Cl6 Po1 Rb2 in #225 by ML-r2SCAN shifted to the HSE06 gap with spin–orbit coupling → direct-transition absorption onset at α = 10 × 10⁴ cm⁻¹ 3.29 eV
Al1 F6 Tl1 in #225 by ML-r2SCAN shifted to the HSE06 gap → direct-transition absorption onset at α = 10 × 10⁴ cm⁻¹ 6.33 eV
Ca3 Er1 O6 Rh1 in #167 by ML-r2SCAN shifted to the HSE06 gap → direct-transition absorption onset at α = 10 × 10⁴ cm⁻¹ 4.50 eV
C13H23BrO in P21 by ML-r2SCAN+rVV10 shifted to the HSE06 gap → direct-transition absorption onset at α = 10 × 10⁴ cm⁻¹ 6.38 eV
C<sub>6</sub>H<sub>4</sub>Cl<sub>2</sub>CuN<sub>2</sub>Ir in #11 by ML-r2SCAN+rVV10 shifted to the HSE06 gap → direct-transition absorption onset at α = 10 × 10⁴ cm⁻¹ 2.34 eV
K3CrH6 in P21/c by ML-r2SCAN+U+rVV10 shifted to the HSE06 gap → direct-transition absorption onset at α = 10 × 10⁴ cm⁻¹ 5.61 eV
C18H20N2S2 in P-1 by ML-r2SCAN+rVV10 shifted to the HSE06 gap → direct-transition absorption onset at α = 10 × 10⁴ cm⁻¹ 3.94 eV
Br8 Mg1 Zn3 in #221 by ML-r2SCAN+U shifted to the HSE06 gap → direct-transition absorption onset at α = 10 × 10⁴ cm⁻¹ 5.21 eV
As3 K2 Li1 O9 in #201 by ML-r2SCAN+rVV10 shifted to the HSE06 gap → direct-transition absorption onset at α = 10 × 10⁴ cm⁻¹ 6.19 eV
C22H30O6S2 in P-1 by ML-r2SCAN+rVV10 shifted to the HSE06 gap → direct-transition absorption onset at α = 10 × 10⁴ cm⁻¹ 4.27 eV
NaCaHCl2 in P4/nmm by ML-r2SCAN shifted to the HSE06 gap → direct-transition absorption onset at α = 10 × 10⁴ cm⁻¹ 6.24 eV
CsKSiSeS2 in C2/m by ML-r2SCAN+rVV10 shifted to the HSE06 gap → direct-transition absorption onset at α = 10 × 10⁴ cm⁻¹ 4.66 eV